Neural-network predictions for materials that may not exist (not calculations).

ZnF₂(110) covered by Tl(0001)
functional: ML-r2SCAN+rVV10 with HSE06 band edges
electron barrier: 0.62 eV

InTaO₄(−111) covered by Al(111)
functional: ML-r2SCAN+rVV10
remark: this method failed a lab check
work of separation: 1.46 J/m²

intermetallic Fe₆Ru₆OsAl (C2/m), (31-1) facet
functional: ML-r²SCAN
work function: 4.80 eV

a-GeSbTe (atomic ratio Ge:Sb:Te = 14:13:73)
functional: an ML model of a learned potential
density: 5.68 g/cm³

β-Al₀.₅In₀.₂₅Ga₁.₂₅O₃/β-In₀.₅Al₁.₅O₃ heterojunction, coherently strained to (010)-oriented β-Al₀.₇₅In₀.₅Ga₀.₇₅O₃
functional: an ML model of a dielectric-dependent hybrid + spin-orbit coupling
remark: this method failed a lab check
hole barrier from the first layer into the second: 0.36 eV

Sr2Sc2O5 (Pbcm)
functional: ML-r²SCAN
formation energy: -3.47 eV per atom

stannite-type SnHgCu₂S₄
functional: ML-TASK
predicted band gap: 0.32 eV

ordered Cs₀.₅K₀.₅ClO₄ (P2₁)
functional: ML-r2SCAN+rVV10
shear modulus: 8.1 GPa

La3Sb2P (Fddd)
functional: ML-r2SCAN+rVV10
shear modulus: 36.3 GPa

cerium zinc nitride (Ce₂Zn₂N) (P-3m1)
functional: ML-r²SCAN
formation energy: -0.81 eV per atom

strontium arsenide (SrAs) (Cmcm)
functional: ML-r²SCAN
phonon-limited resistivity at 300 K: 62 μΩ cm

Hg₄Zn₂Rb₄Cs₂F₂₁ (Pm), (011) facet
functional: ML-r²SCAN
surface energy: 0.26 J/m²